Mn₁₅PdAl₄ (P4/mmm), (115) face by ML-r2SCAN meta-GGA -> adsorption energy of H2O by r2SCAN -0.66 eV
Ba₃Ga₂Sb₂TeO₈ (P1), 300 K by ML-r2SCAN meta-GGA -> isotopically pure lattice thermal conductivity 1.27 W/(m K)